Estimates, from a fitted model

Columns: ML-estimated energy gap [eV]; ML-estimated bulk modulus [GPa]; ML-estimated characteristic Debye temperature [K]; ML-estimated atomic volume [Å³/atom]; ML-estimated thermal conductivity [W/mK]
Bi₂CdCs₄Cl₁₂, 3.2 19.2 158 33 0.318
Hg₀.₇₂Cd₀.₂₈Se (space group I4̄m2), 0.47 51 155 28 1.05
Cd0.12Ba0.88Se, 3.0 41.9 198 34 1.33
FeCdAsSe, 0.63 51 210 23 3.27
Cs2HSCl7, 2.9 10.3 138 29 0.56
ZnCdSi₂As₄, 1.7 75 309 22 4.57
TaI1.2Br0.8Cl2, 1.6 20.1 132 29 0.87
Al0.2Fe1.8O3, 2.3 206 587 10.2 7.8
BaRbCO₃Br, 5.7 33.5 223 21 1.13
Li2TeCrO6, 2.4 112 561 10.0 3.49
CoO₂S₂N₂ (space group C2/m), 2.8 24.0 272 16.6 3.54
ZnNa₂Si₂S₆, 3.7 28.5 280 22 1.39
TaBr₁.₅H₃.₅, 3.5 14.5 167 15.2 2.29
In₉Ga₃As₂Pb₂S₂₃, 2.1 39.3 234 23 0.72
CdNaP, 1.1 46.3 287 22 2.43
Gd₂Ba₃As₄S₁₆, 2.6 32.3 223 26 0.92
Cu₂ZnSn₀.₄₃Ge₀.₅₇S₄, 1.8 78 328 19.3 2.78
Sm₀.₉₇Eu₀.₀₃H₃O₃, 5.5 69 387 9.2 2.52
PrH₃, 2.2 75 392 10.9 4.58
NbP₃Sr₂, 1.3 52 290 26 2.55
Sr₀.₁₅Ba₀.₈₅ScCuS₃, 2.1 64 318 21 1.40
W₄EuNa₅O₁₆, 3.0 65 332 14.1 2.45
TaCsS₂O₇, 4.4 25.0 250 16.5 1.81
Dy6H4Ru3O17, 1.6 137 399 11.1 2.43
AgEuLaS₃, 2.0 56 246 24 1.15
CrNbRbSe₆, 0.9 20.7 166 27 1.00
Cd₀.₅₅Mg₀.₄₅Te (space group F4̄3m), 2.3 39.4 169 33 2.36
SrZnGeO4, 4.8 86 383 14.6 2.41
Cr₀.₂₅Gd₀.₇₅GeTe₃, 0.49 33.9 171 30 0.87
LiCRhO₄, 2.7 85 457 10.1 4.53
AgSc₀.₃Pt₁.₇Se₄ (space group Fd3̄m), 0.58 83 178 22 1.07
Pt₃CeCs₉I₉F₁₅, 1.6 15.9 125 30 0.60